Crystal  Symmetry  Theory  Electron effective mass [m_0]
Fr2RbTl3S6  R3  ML-r2SCAN+rVV10  0.38
Sr₂PrSbO₆  Fm3̄m, No. 225  ML-DFT-r2SCAN  0.40
Ho₃AmH₆I₄Br₃  C2/c, No. 15  ML-r2SCAN+rVV10  1.72
BaCu₄TiS(PS₄)₄  P42₁2, No. 90  ML-DFT-r2SCAN  5.4
Li₅IrBr₈  Cmmm, No. 65  ML-r2SCAN+U  1.46
Rb₂LaNb₂O₇Cl  P4/mmm, No. 123  ML-DFT-r2SCAN  0.52
LiBa₂AcCl₈  I4̄m2, No. 119  ML-DFT-r2SCAN  1.69
ZnCoGeO₄  P4₁22, No. 91  ML-r2SCAN+U  0.31